{"formula": "SrAgP3O9", "sg": "P-1", "xc": "ML-r2SCAN", "estimated E_g (direct) [eV]": 3.77}
{"formula": "Sr4Ca2SbP2N", "sg": "P2_1/c", "xc": "ML-HSE06", "estimated E_g (direct) [eV]": 1.58}
{"formula": "AuSbI6", "sg": "P-1", "xc": "ML-r2SCAN+rVV10", "estimated E_g (direct) [eV]": 0.95}
{"formula": "Ca2AlSnAs", "sg": "P2_1/m", "xc": "ML-HSE06", "estimated E_g (direct) [eV]": 0.81}
{"formula": "H19C27Br2N3O5", "sg": "P-1", "xc": "ML-r2SCAN+rVV10", "estimated E_g (direct) [eV]": 2.37}
{"formula": "Na2NbSCl5", "sg": "C2/m", "xc": "ML-r2SCAN+rVV10", "estimated E_g (direct) [eV]": 2.14}
{"formula": "LiCeP4O12", "sg": "C2/c", "xc": "ML-HSE06", "estimated E_g (direct) [eV]": 4.67}
{"formula": "CsBaSb", "sg": "Pnma", "xc": "ML-r2SCAN+rVV10", "estimated E_g (direct) [eV]": 1.57}
{"formula": "Tl2ScBiSe4", "sg": "P2/m", "xc": "ML-r2SCAN+rVV10", "estimated E_g (direct) [eV]": 0.94}
{"formula": "Sr3ZnHf2O8", "sg": "P-4m2", "xc": "ML-HSE06", "estimated E_g (direct) [eV]": 4.84}
{"formula": "CuHfO3", "sg": "C2/m", "xc": "ML-r2SCAN+U", "estimated E_g (direct) [eV]": 2.11}
{"formula": "P10H18Cl4CrN4", "sg": "P-1", "xc": "ML-HSE06", "estimated E_g (direct) [eV]": 2.77}
{"formula": "LiCaP", "sg": "P-43m", "xc": "ML-HSE06", "estimated E_g (direct) [eV]": 2.32}
{"formula": "Sr2HfTi3P4O20", "sg": "Fdd2", "xc": "ML-HSE06", "estimated E_g (direct) [eV]": 4.60}
{"formula": "TlHgPF6", "sg": "Cm", "xc": "ML-r2SCAN+rVV10", "estimated E_g (direct) [eV]": 3.02}
{"formula": "Ca5As4Cl4O13", "sg": "Pnna", "xc": "ML-HSE06", "estimated E_g (direct) [eV]": 5.72}
{"formula": "HAsO3", "sg": "C2/c", "xc": "ML-r2SCAN0", "estimated E_g (direct) [eV]": 6.79}
{"formula": "BaSb2Hf4Se12", "sg": "P-31m", "xc": "ML-HSE06", "estimated E_g (direct) [eV]": 1.95}
{"formula": "Zn3Mn2Si4O14", "sg": "C2/c", "xc": "ML-r2SCAN+U", "estimated E_g (direct) [eV]": 1.79}
{"formula": "Ca6GaBiAs2O12", "sg": "P-1", "xc": "ML-HSEsol", "estimated E_g (direct) [eV]": 3.79}
{"formula": "Rb3ScGa3Sb7", "sg": "C2", "xc": "ML-r2SCAN+rVV10", "estimated E_g (direct) [eV]": 0.91}
{"formula": "Rb2LiAlH6", "sg": "Fm-3m", "xc": "ML-r2SCAN", "estimated E_g (direct) [eV]": 3.34}
{"formula": "TiSe4", "sg": "P21", "xc": "ML-r2SCAN+rVV10", "estimated E_g (direct) [eV]": 0.57}
{"formula": "PoO2", "sg": "R-3m", "xc": "ML-r2SCAN+U+rVV10", "estimated E_g (direct) [eV]": 2.43}
{"formula": "FrCsK3Rb3Mn4H36", "sg": "P-1", "xc": "ML-HSE06", "estimated E_g (direct) [eV]": 4.54}
{"formula": "AcRhO3", "sg": "Pnma", "xc": "ML-r2SCAN", "estimated E_g (direct) [eV]": 0.76}
{"formula": "ZnIn2Ge2AsO8", "sg": "C2221", "xc": "ML-HSE06", "estimated E_g (direct) [eV]": 1.52}
{"formula": "FeSeF7", "sg": "P2_1/c", "xc": "ML-r2SCAN+U", "estimated E_g (direct) [eV]": 3.58}
{"formula": "YFeInO4", "sg": "Cm", "xc": "ML-r2SCAN+U", "estimated E_g (direct) [eV]": 1.31}
{"formula": "FeTi36Te35", "sg": "P-6m2", "xc": "ML-HSE06", "estimated E_g (direct) [eV]": 0.64}
{"formula": "Ca2AlPO6", "sg": "C2/m", "xc": "ML-r2SCAN", "estimated E_g (direct) [eV]": 5.24}
{"formula": "Al7Mn2O10", "sg": "C2", "xc": "ML-HSE06", "estimated E_g (direct) [eV]": 2.82}